Sc2OS2 (space group P2_1/c), O_S center, in the growth that favours it most by ML-r²SCAN with HSE06 band edges (remark: further charges may be stable) => formation energy (EF = Eg/2) 1.2 eV
MoO3 (space group Pna2_1), N_O center, in the growth that favours it most by ML-r²SCAN with HSE06 band edges (remark: further charges may be stable) => formation energy (EF = Eg/2) 3.5 eV
Pt4Ir15Ag15S36 (space group P1), vanadium replacing platinum by an ML model of the study of a defect (r²SCAN+rVV10, against HSE06's band edges) (remark: further charges may be stable) => ΔEf of the defect at midgap under optimal growth conditions for its formation 1.0 eV
SnO2 (space group I41/amd), Sn vacancy, in the growth that favours it most by ML-r²SCAN with HSE06 band edges (remark: further charges may be stable) => formation energy (EF = Eg/2) 8.1 eV
RuSi (space group P2_13), H_i center, in the growth that favours it most by ML-r²SCAN with HSE06 band edges (remark: further charges may be stable) => formation energy (EF = Eg/2) 1.5 eV
GaB26As27 (space group F-43m), H_i center by an ML model of the study of a defect (r²SCAN, against HSE06's band edges) (remark: further charges may be stable) => ΔEf of the defect at midgap under optimal growth conditions for its formation 2.7 eV
BeZnS2 (space group Pmn2_1), S_i center, in the growth that favours it most by ML-r²SCAN+rVV10 with HSE06 band edges (remark: further charges may be stable) => formation energy (EF = Eg/2) 2.8 eV
CuGaO2 (space group R-3m), Pr on Cu's site, in the growth that favours it most by ML-r²SCAN with HSE06 band edges (remark: further charges may be stable) => formation energy (EF = Eg/2) 4.6 eV